Values estimated by a neural network for materials that may not exist (not first-principles results)

crystal  symmetry  system  method  remark  result
V₅Si₃ in contact with AlGaAs₂(110)  -  -  ML-r2SCAN with HSE06 band edges  this method failed a lab check  Ec − EF at the interface 0.7 eV
Lu₃AlC  Pm3̄m  -  ML-DFT-r2SCAN  -  modulus of elasticity in shear 84 GPa
ZnSc₄Se₇  Cm  -  ML-r2SCAN+rVV10  -  bulk elastic modulus 63 GPa
Dy₂O₃  Ia3̄  dysprosium vacancy migration, ion charge: 3, path: the easiest  ML-HSE06 on a learned potential's paths  -  diffusion energy barrier 2.5 eV
Li2PdH2  I4/mmm  -  ML-DFT-r2SCAN  -  ωp 3.1 eV
La2Pd4AuGe3  P-4m2  (112) surface  ML-DFT-r2SCAN  -  E_vac − EF 3.8 eV
Ni₅B₃  Amm2  -  ML-DFT-r2SCAN  -  bulk resistivity at room temperature 26 μΩ cm
PtAgAu₆  P4/mmm  -  ML-DFT-r2SCAN  -  bulk elastic modulus 159 GPa